Estimates from a network trained on simulations (not first-principles results).

columbite MgNb2O6(100) grown on cubic CaTe(100) / ML-r2SCAN+rVV10 with HSE06 band edges / VBO (MgNb2O6 relative to CaTe) -3.78 eV
P213 OsSi(110) on I4/mmm Ba2ZrO4(001) / ML-r2SCAN+rVV10 with HSE06 band edges / VBO (OsSi relative to Ba2ZrO4) 3.38 eV
cubic InP(110) grown on cubic ZnSe(110) / ML-r2SCAN+rVV10 with HSE06 band edges / VBO (InP relative to ZnSe) 0.41 eV
Pm-3m SrTiO3(110) on Im-3 IrP3(110) / ML-r2SCAN+rVV10 with HSE06 band edges / VBO (SrTiO3 relative to IrP3) -3.39 eV
hexagonal WS2(0001) grown on cubic YN(100) / ML-r2SCAN+rVV10 with HSE06 band edges / VBO (WS2 relative to YN) -0.75 eV
orthorhombic BaCl2(001) grown on hexagonal InGaO3(0001) / ML-r2SCAN+rVV10 with HSE06 band edges / VBO (BaCl2 relative to InGaO3) 0.38 eV
rhombohedral ScCl3(0001) grown on cubic Cs2SnCl6(111) / ML-r2SCAN+rVV10 with HSE06 band edges / VBO (ScCl3 relative to Cs2SnCl6) -1.01 eV
orthorhombic Pb3O4(100) grown on monoclinic As2S3(010) / ML-r2SCAN+rVV10 with HSE06 band edges / VBO (Pb3O4 relative to As2S3) -0.53 eV
cubic SiGe(110) grown on orthorhombic PtO2(110) / ML-r2SCAN+rVV10 with HSE06 band edges / VBO (SiGe relative to PtO2) 1.02 eV
cubic SrZrO3(110) grown on sillenite Bi12GeO20(100) / ML-r2SCAN+rVV10 with HSE06 band edges / VBO (SrZrO3 relative to Bi12GeO20) -0.35 eV
hexagonal ZnS(10-10) [4H polytype] grown on spinel Mg2GeO4(110), coincidence cell 2 / ML-r2SCAN+rVV10 with HSE06 band edges / VBO (ZnS relative to Mg2GeO4) 1.91 eV
orthorhombic Bi2GeO5(110) grown on cubic InP(110) / ML-r2SCAN+rVV10 with HSE06 band edges / VBO (Bi2GeO5 relative to InP) -1.90 eV